Estimates, from a fitted model

# ML-estimated bulk modulus [GPa]; ML-estimated highest phonon frequency [cm⁻¹]; ML-estimated atomic volume [Å³]
orthorhombic MoSnS4 (Pnna, no. 52) = 41.1, 420, 20.8
Hg3Sb2 = 37.8, 150, 27.8
Fe4HoAs12 = 124, 330, 16.62
Sn2Mo3O = 177, 430, 16.34
FeAu3O5.9S0.1 = 126, 730, 12.92
Al2Gd2BaO7 = 155, 740, 12.27
orthorhombic LaMn0.1Ga0.9O3 (Pnma, no. 62) = 170, 700, 11.90
MnRb7As3 = 17.0, 210, 37.3
Nb3.87Ge0.13 = 181, 230, 17.93
cubic SrSe0.92S0.08 (Fm-3m, no. 225) = 47.5, 180, 30.1
Ba(BiSe2)2 = 35.2, 170, 30.4
In2Eu4O9 = 144, 610, 14.68
orthorhombic InCe2Si2 (Pbam, no. 55) = 71, 340, 24.1
FeZn2H6 = 73, 2000, 7.32
Rh3Gd = 154, 230, 16.71
S6Br2O11 = 10.7, 1200, 18.36